Formula	Method	Remark	Valence-band offset (film minus the substrate) [eV]
tetragonal AgGaSe2 (101) on top of rhombohedral NaLuS2 (10-14)	ML-r2SCAN+rVV10 with HSE06 band edges	-	0.80
hexagonal MoS2 (0001) on top of trigonal Se (10-10), fit 2	ML-r2SCAN+rVV10 with HSE06 band edges	-	-0.26
Pbam Bi2Al4O9(010) on P-3m1 SrMg2As2(0001)	ML-r2SCAN+rVV10 with HSE06 band edges	-	-2.81
trigonal Si3N4 (10-10) on top of tetragonal SrTiN2 (001), fit 2	ML-r2SCAN+rVV10 with HSE06 band edges	-	-1.27
F-43m ZnSe(110) on P41212 TeO2(110)	ML-r2SCAN+rVV10 with HSE06 band edges	-	1.13
C2/c LaNbO4(22-1) on P63/mmc MoSe2(0001)	ML-r2SCAN+rVV10 with HSE06 band edges	-	-2.33
orthorhombic CaSnO3 (010) on top of SnSe (100) [Pnma]	ML-r2SCAN+rVV10 with HSE06 band edges	-	-2.84
C2/c BiVO4(11-1) on Pnna SnWO4(010), fit 2	ML-r2SCAN+rVV10 with HSE06 band edges	-	-1.13
tetragonal LiOH (001) on top of orthorhombic YCuS2 (100)	ML-r2SCAN+rVV10 with HSE06 band edges	-	-1.63
cubic CdTe (110) on top of antifluorite K2S (111), fit 2	ML-r2SCAN+rVV10 with HSE06 band edges	-	-0.57
cubic BeS (110) on top of ilmenite-type CaSnO3 (01-12), fit 4	ML-r2SCAN+rVV10 with HSE06 band edges	-	2.01
orthorhombic Ag3PS4 (010) on top of cubic AlP (110)	ML-r2SCAN+rVV10 with HSE06 band edges	-	-0.07
Pnma LaGaO3(100) on R-3m KBiS2(10-14)	ML-r2SCAN+rVV10 with HSE06 band edges	-	-2.02
trigonal La2O3 (0001) on top of hexagonal CdS (11-20)	ML-r2SCAN+rVV10 with HSE06 band edges	-	-0.71
cubic KCl (110) on top of NaCl-type KI (110), fit 3	ML-r2SCAN+rVV10 with HSE06 band edges	-	-1.59
hexagonal InN (11-20) on top of tetragonal Ba3In2O6 (001)	ML-r2SCAN+rVV10 with HSE06 band edges	-	0.89
rhombohedral MgPSe3 (0001) on top of cubic Si (111)	ML-r2SCAN+rVV10 with HSE06 band edges	-	-1.14
P-4m2 CdZnTe2(100) [zincblende (110)] on I-42d CuInSe2(110)	ML-r2SCAN+rVV10 with HSE06 band edges	-	-0.02
Pnna GeAsSe(001) on I41/a SrWO4(101)	ML-r2SCAN+rVV10 with HSE06 band edges	-	0.84
cubic SrCl2 (111) on top of tetragonal Bi2O2Se (101)	ML-r2SCAN+rVV10 with HSE06 band edges	-	-2.89
rhombohedral CdCN2 (11-20) on top of tetragonal CuInS2 (110)	ML-r2SCAN+rVV10 with HSE06 band edges	-	-0.92
Fm-3m CaO(100) on I4/mmm Rb2CaH4(001)	ML-r2SCAN+rVV10 with HSE06 band edges	-	0.13
orthorhombic CaSO4 (001) on top of cubic GaP (111)B	ML-r2SCAN+rVV10 with HSE06 band edges	-	-3.86
P-3m1 Ho2O2Se(0001) on P2/c ScNbO4(110), fit 2	ML-r2SCAN+rVV10 with HSE06 band edges	4f levels left out	2.80
cubic Xe (110) on top of zircon-type TaBO4 (110)	ML-r2SCAN+rVV10 with HSE06 band edges	-	1.57
hexagonal BN (0001) on top of orthorhombic GeAsSe (001)	ML-r2SCAN+rVV10 with HSE06 band edges	-	-0.63
rhombohedral MoS2 (0001) on top of rhombohedral RbLuS2 (0001)	ML-r2SCAN+rVV10 with HSE06 band edges	-	-0.72
M-LiTa3O8 (110) on top of M-GdNbO4 (110), fit 2	ML-r2SCAN+rVV10 with HSE06 band edges	4f levels left out	-0.73
P63mc CuI(10-10) on F-43m CdS(110)	ML-r2SCAN+rVV10 with HSE06 band edges	-	1.24
Pnma SrZnO2(100) on Fm-3m Mg2Sn(111)	ML-r2SCAN+rVV10 with HSE06 band edges	-	-3.08
trigonal CaCd2P2 (0001) on top of orthorhombic perovskite YScO3 (110)	ML-r2SCAN+rVV10 with HSE06 band edges	-	2.67
4H SiC (11-20) on top of trigonal B2O3 (01-11)	ML-r2SCAN+rVV10 with HSE06 band edges	-	3.12